Surrogate-model predictions

K2MgH4 (001) with a Co2FeSi (111) overlayer by ML-r2SCAN+rVV10 (remark: this method failed a lab check: work of separation) -> work of separation 0.8 J/m²
BaMoO4 (101) with a KAgO (110) overlayer by ML-r2SCAN+rVV10 -> work of separation 0.7 J/m²
Te3SeO8 (001) with a Na2HgO2 (110) overlayer by ML-r2SCAN+rVV10 -> work of separation 0.4 J/m²
Pd2Ge (10-10) with a Ti5Si4 (101) overlayer by ML-r2SCAN+rVV10 -> work of separation 3.5 J/m²
CuPd(110) on Na2O(110) (antifluorite structure) by ML-r2SCAN+rVV10 (remark: this method failed a lab check: a work of adhesion's change between two substrates) -> work of separation 1.4 J/m²
ZrPtGe (001) with a TiAl (001) overlayer by ML-r2SCAN+rVV10 -> work of separation 4.4 J/m²
P-6m2 WC(10-11) on I4/mcm Pt3Ge(112) by ML-r2SCAN+rVV10 -> work of separation 4.2 J/m²
cubic C (111) with a Ni3B (001) overlayer by ML-r2SCAN+rVV10 (remark: this method failed a lab check: work of separation) -> work of separation 5.3 J/m²
CuBSe2 (110) with a Pd3B (010) overlayer by ML-r2SCAN+rVV10 (remark: this method failed a lab check: work of separation) -> work of separation 1.4 J/m²
K (110) on BeO (10−10) by ML-r2SCAN+rVV10 (remark: this method failed a lab check: a work of adhesion's change between two substrates) -> work of separation 0.4 J/m²
CuAl (10-1) with a Fe3Al (100) overlayer by ML-r2SCAN+rVV10 -> work of separation 3.6 J/m²
In4Te3 (010) with a TiC (100) overlayer by ML-r2SCAN+rVV10 (remark: this method failed a lab check: work of separation) -> work of separation 0.5 J/m²
YCu5 (10-10) with a Mg (0001) overlayer by ML-r2SCAN+rVV10 -> work of separation 2 J/m²
Pm-3m TbZn(110) on P63/mmc Na3As(0001) by ML-r2SCAN+rVV10 (remark: this method failed a lab check: work of separation) -> work of separation 0.8 J/m²
CaZnF4 (001) with a Ta3AlC2 (0001) overlayer by ML-r2SCAN+rVV10 (remark: this method failed a lab check: work of separation) -> work of separation 1.5 J/m²
SrTl (111) with a Ba2Nb5O9 (001) overlayer by ML-r2SCAN+rVV10 -> work of separation 1.6 J/m²
NiTe2 (0001) with a NdSb (100) overlayer by ML-r2SCAN+rVV10 -> work of separation 0.8 J/m²
Sb2Te3 (0001) with a Pd4S (110) overlayer by ML-r2SCAN+rVV10 (remark: this method failed a lab check: work of separation) -> work of separation 1.6 J/m²
P-3m1 BaMg2P2(10-11) on F-43m BN(110) by ML-r2SCAN+rVV10 -> work of separation 0.7 J/m²
TiSe2 (0001) with a Mo2GaC (10-12) overlayer by ML-r2SCAN+rVV10 -> work of separation 1.3 J/m²
Fm-3m ScS(100) on Pnma NiSi(001) by ML-r2SCAN+rVV10 -> work of separation 1.8 J/m²
Ti3AlN (100) with a WB2 (10-12) overlayer by ML-r2SCAN+rVV10 -> work of separation 3.9 J/m²
YPtSb (110) with a ZrN (100) overlayer by ML-r2SCAN+rVV10 (remark: this method failed a lab check: work of separation) -> work of separation 1.8 J/m²
V3B4 (001) with a SrPd2 (100) overlayer by ML-r2SCAN+rVV10 -> work of separation 3 J/m²
SmSI (0001) with a LaCuOS (102) overlayer by ML-r2SCAN+rVV10 -> work of separation 0.4 J/m²
Al (111) with a PdCoO2 (01-15) overlayer by ML-r2SCAN+rVV10 -> work of separation 4 J/m²
Pt (001) on baddeleyite-type HfO2 (111) by ML-r2SCAN+rVV10 (remark: this method failed a lab check: a work of adhesion's change between two substrates) -> work of separation 1.3 J/m²
YGe3 (010) with a ScB2 (10-11) overlayer by ML-r2SCAN+rVV10 -> work of separation 2.4 J/m²
KMgF3 (110) with a FeB (001) overlayer by ML-r2SCAN+rVV10 (remark: this method failed a lab check: work of separation) -> work of separation 0.6 J/m²
Pb2ZrTiO6 (110) [perovskite (100)] with a WC (10-10) overlayer by ML-r2SCAN+rVV10 (remark: this method failed a lab check: work of separation) -> work of separation 1.4 J/m²
Ir (111) on B-terminated HfB2 (0001) by ML-r2SCAN+rVV10 (remark: this method has passed no lab check, and failed one on pairs that react) -> work of separation 4.9 J/m²
CuPd(110) on TaN-ended TaN(10−11) (tungsten carbide structure) by ML-r2SCAN+rVV10 (remark: this method has passed no lab check, and failed one on pairs that react) -> work of separation 3.1 J/m²